Estimated by a model fitted to DFT

compound, theory, remark, work of separation [J m-2]
Co (0001) deposited on ZrSi (210), surrogate r2SCAN+rVV10, "this method has passed no lab check, and failed one on pairs that react", 3.6
Pnma NiSi(001) on P-4m2 AlInP2(100) [zincblende (110)], surrogate r2SCAN+rVV10, this method failed a lab check: work of separation, 1.7
Pm-3m KZnF3(100) on Pnma Ca2Si(001), surrogate r2SCAN+rVV10, -, 1.8
Fddd TiSi2(111) on P63/mmc Hf2S(0001), surrogate r2SCAN+rVV10, -, 3.8
cubic Laves phase ZrW2 (111) deposited on cubic PbTe (110), surrogate r2SCAN+rVV10, this method failed a lab check: work of separation, 2.2
Im-3m Cr(110) on R-3m RbHoSe2(10-14), surrogate r2SCAN+rVV10, this method failed a lab check: work of separation, 1.5
Fm-3m Cu(111) on Fm-3m HgPo(110), surrogate r2SCAN+rVV10, -, 1.9
pyrochlore Bi2Ru2O7 (110) deposited on C15 LuIr2 (110), surrogate r2SCAN+rVV10, -, 3.5
orthorhombic PtGe2 (110) deposited on cubic Rb2O (110), surrogate r2SCAN+rVV10, this method failed a lab check: work of separation, 1
P63/mmc Os(10-10) on Fm-3m TaC(100), surrogate r2SCAN+rVV10, -, 3.9
bcc V (100) deposited on cubic YB12 (110), surrogate r2SCAN+rVV10, -, 6.2
Bi (0001) deposited on BaF2 (110), surrogate r2SCAN+rVV10, this method failed a lab check: a work of adhesion's change between two substrates, 0.2
hexagonal ZrB2 (0001) deposited on rhombohedral LaAlO3 (01-12), surrogate r2SCAN+rVV10, this method failed a lab check: work of separation, 2
Im-3m Fe(110) on Fm-3m Rb2PbCl6(110), surrogate r2SCAN+rVV10, this method failed a lab check: work of separation, 1.6
CuAu (101) deposited on LaOBr (001), surrogate r2SCAN+rVV10, this method failed a lab check: a work of adhesion's change between two substrates, 0.4
Chevrel-phase Mo3Te4 (10-11) deposited on rock-salt CdO (100), surrogate r2SCAN+rVV10, this method failed a lab check: work of separation, 0.6
Pnma PdSi(101) on P-6m2 LiPd(10-11), surrogate r2SCAN+rVV10, -, 2.5
cuprite Cu2O (110) deposited on orthorhombic CaCl2 (110), surrogate r2SCAN+rVV10, -, 0.6
orthorhombic Nb2B3 (010) deposited on cubic GaN (100), surrogate r2SCAN+rVV10, this method failed a lab check: work of separation, 5.1
I4/mmm In(110) on Pm-3m Pd3Sn(111), surrogate r2SCAN+rVV10, -, 2.3
P63/mcm Ti5Si3(10-10) on Pca21 HfO2(210), surrogate r2SCAN+rVV10, this method failed a lab check: work of separation, 2.3
fluorite-type NiSi2 (111) deposited on orthorhombic TaNi3 (100), surrogate r2SCAN+rVV10, -, 3.8
hexagonal LaGa2 (10-12) deposited on cubic GaSb (100), surrogate r2SCAN+rVV10, this method failed a lab check: work of separation, 2
rhombohedral Ni3S2 (10-11) deposited on cubic CsPbBr3 (110), surrogate r2SCAN+rVV10, this method failed a lab check: work of separation, 0.4
hexagonal NiAs (10-11) deposited on hexagonal AlN (10-10), surrogate r2SCAN+rVV10, this method failed a lab check: work of separation, 1.8
orthorhombic ScGe (001) deposited on hexagonal Zr (10-11), surrogate r2SCAN+rVV10, -, 2.7
trigonal Pr2O2Se (01-11) deposited on tetragonal La2O2Te (102), surrogate r2SCAN+rVV10, -, 0.8
cubic Cu3Au (100) deposited on tetragonal ZnGeP2 (110), surrogate r2SCAN+rVV10, this method failed a lab check: work of separation, 2.2
rhombohedral B13C2 (0001) deposited on rock-salt TbAs (100), surrogate r2SCAN+rVV10, -, 2
tetragonal CuAl2 (211) deposited on orthorhombic Pd2B (010), surrogate r2SCAN+rVV10, -, 3
bcc Na (100) deposited on tetragonal InBi (001), surrogate r2SCAN+rVV10, -, 0.9
tetragonal Ti2N (110) deposited on rhombohedral RbYS2 (0001), surrogate r2SCAN+rVV10, this method failed a lab check: work of separation, 0.8